To the reader: each result here is what a machine-learned model estimates the named functional would give, not a calculation or measurement. Some random noise has been added.

For an adsorbed iron atom adjacent to one titanium atom in place of a host Mo atom in ML MoSe₂, the neutral binding energy (referenced to the two isolated neutral defects, positive if pairing is favoured) at the surrogate HSE level of theory is about 2.17 eV.
The surrogate HSE value of the pairing energy (neutral pair from neutral constituents, energy cost of separating the pair) for a pair made of a nitrogen interstitial defect and a hafnium interstitial defect in ZnO (zinc(II) oxide) is about 4.44 eV.
Our surrogate HSE estimate of the binding energy (positive if they attract) (between neutral defects) for C_Si-Pd_i in Si-I is 0.47 eV.
Note that the surrogate r²SCAN relaxed work of separation (impurity left on the energetically preferred surface) for Pt (001) on Sr-ended SrHfO₃ (101) (orthorhombic perovskite structure) with a sheet density of 4.5e14 oxygen atoms per cm² where the two meet (remark: not checked against measurements) is 1.13 J/m2.
Going by surrogate HSE, the binding energy for neutral defects (energy cost of separating the pair) for Mo on Y's site next to interstitial Cl in cubic Y2O3 (Ia-3) should be 2.09 eV.
Based on surrogate HSE, the association energy (energy cost of separating the pair) for neutral pair from neutral constituents for a defect pair of substitutional Ru on the Ge site and substitutional Cd on the Ge site in zinc-blende Si0.5Ge0.5 (ordered alloy) is estimated at 1.1 eV.
When the WSi₂ (MoSi2 type)/SiGe (001) heterointerface hosting one aluminum atom in place of a host Si atom (remark: an idealized interface) is treated with surrogate r²SCAN, the segregation energy per atom (most stable interface position minus a position inside the semiconductor) is -0.75 eV.
In this work, the interface segregation energy for the gold interstitial at the buried interface of Ti₅Si₃ (Mn5Si3 type)-covered Ge (110) (remark: an idealized interface) at the surrogate r²SCAN level is about -3.2 eV.
Here the energy of segregation (dopant at the optimal interface site minus dopant in the semiconductor) for the Mn_i defect placed at the CaSi-on-Ge (001) interface (remark: an idealized interface) is given by surrogate r²SCAN as -2.17 eV.
Result for Si on O's site next to interstitial Co in alpha-SnO (P4/nmm), surrogate HSE level, binding energy Eb (neutral defects, energy released on pairing): 1.15 eV.
In the case of La_Si–Moᵢ in Si, the binding energy (neutral pair from neutral constituents, energy released on pairing) from surrogate HSE is 2.2 eV.
